Estimates, from a fitted model

ML-estimated E_g [eV]
Ag10Hg2Sb4Se13 is 1.2
CuAl0.5Ga0.5Se2 is 2.1
Hg9Pd2Rb6S16 is 2.0
Cu1.86Tl0.06Zn0.98Ge0.18Si0.85Se4 is 1.9
AgMnS4Y (space group #74) is 1.2
Cd1.98Cu0.02BiVO6 (space group #36) is 2.7
PrBr2.82Cl0.18 is 4.7
Sr1.99Be0.01NiWO6 is 3.2
Ba2La6S11 is 2.7
CuGa5Te8 is 1.1
Ba4Br2N4W is 2.7
BaF9Mn is 2.7
F19NbSi2Sn3 is 4.5
Er2(WO4)3 is 3.9
Ca3Se3ClO8 is 4.8
CsYCdTe3 is 1.8
ErLuMo2O9 is 3.4
AgGa0.2In0.8Te2 is 1.0
O2PrRb is 4.4
Nd0.96La0.04FeO3 is 2.1
Nd3SbO3 is 1.0
Sc2Te4Zn is 0.59
Si0.22TePb0.78 is 0.56
In5KO13P2 is 4.3